Crystal; Functional; Remark; Ideal work of separation [J m-2]
bilayer ZrI2; ML-r2SCAN+rVV10; this method failed a lab check; 0.250
bilayer of TiO2; ML-r2SCAN+rVV10; this method failed a lab check; 0.380